Values estimated by a neural network for possibly hypothetical materials

[ML-r2SCAN shifted to the HSE06 gap] monoclinic samarium orthoantimonate in C2/c: refractive index at long wavelengths = 1.96